Learned estimates of DFT results for known or invented materials.

crystal & space group & method & electronic zero-frequency reflectivity R(0) \\
\hline
GeOSe & P2₁/c & ML-hybrid DFT (HSE06) & 0.123 \\